Estimates for ideal, clean interfaces

| Compound | Method | Remark | Work of separation [J/m²] |
|---|---|---|---|
| Ni(111)/Li3PO4(010) interface | estimated r²SCAN+rVV10 | this method failed a lab check: a work of adhesion's change between two substrates | 0.8 |
| rhombohedral CuRhO2(10-14) covered by hexagonal Ni3N(0001) | estimated r²SCAN+rVV10 | this method failed a lab check: work of separation | 2.8 |
| cubic Ag2O(100) covered by tetragonal MnF2(100) | estimated r²SCAN+rVV10 | - | 1 |
| palmierite-type Sr3V2O8(0001) covered by monoclinic NbTe2(20-1) | estimated r²SCAN+rVV10 | this method failed a lab check: work of separation | 0.4 |
| rhombohedral Al2O3(0001) covered by cubic CdTe(111)B | estimated r²SCAN+rVV10 | - | 0.7 |
| Fm-3m PaN(111) on P-3m1 Ag2F(01-11) | estimated r²SCAN+rVV10 | - | 3.6 |
| wurtz-stannite Cu2CdSiSe4(010) covered by hexagonal Sc5Si3(0001) | estimated r²SCAN+rVV10 | this method failed a lab check: work of separation | 2.1 |
| orthorhombic CaBr2(010) covered by bcc Ta(110) | estimated r²SCAN+rVV10 | this method failed a lab check: work of separation | 0.7 |
| Fd-3m LuIr2(111) on Pnma GdAlO3(110) | estimated r²SCAN+rVV10 | this method failed a lab check: work of separation | 2.2 |
| I4/mcm Ta2Ni(110) on Pnma GeSe(100) | estimated r²SCAN+rVV10 | this method failed a lab check: work of separation | 3.3 |
| cubic Cs2SnCl6(100) covered by rhombohedral BaGeF6(01-12) | estimated r²SCAN+rVV10 | - | 0.2 |
| pyrite-type PdAs2(110) covered by cubic V3Sb(110) | estimated r²SCAN+rVV10 | - | 4.2 |
| Fm-3m Cu(110) on R-3m NaErS2(10-14) | estimated r²SCAN+rVV10 | this method failed a lab check: work of separation | 1.2 |
| cubic AuZn(110) covered by rhombohedral Y2C(10-14) | estimated r²SCAN+rVV10 | - | 2.5 |
| Zr(0001)/B-ended Mo2B(001) interface | estimated r²SCAN+rVV10 | this method has passed no lab check, and failed one on pairs that react | 4.6 |
| trirutile MgSb2O6(100) covered by tetragonal CuAu(001) | estimated r²SCAN+rVV10 | this method failed a lab check: work of separation | 1.9 |